Estimates, from a fitted model

# ML-estimated bulk modulus [GPa]; ML-estimated heat conductivity [W/(m K)]
Rh5O4: 220, 14.2
NbTbTiZr: 77, 13.2
ordered GeTe₀.₈S₀.₂: 37.0, 1.03
NiN2: 208, 31.9
Ga₃Yb₈: 31.1, 1.30
Ca₁.₀₁Sn₀.₈₀₈Ti₀.₂₀₂Fe₀.₀₁Si₀.₉₈O₅: 124, 2.62
InLuP₂ (Fm3̄m, #225): 80, 6.1
AlKS₂: 26.9, 2.34
Y2AsS: 88, 26.0
Tl2S3: 23.9, 0.74
Pd₂Y₃: 71, 2.50
La2Ni2Tc: 71, 5.1
In₂Se₇Sm₂Sr: 52, 0.64
CeS₃Sr: 57, 1.62
Fe₀.₈₆Mn₀.₁₄: 139, 35.7
Ca₃GaP₃: 56, 2.47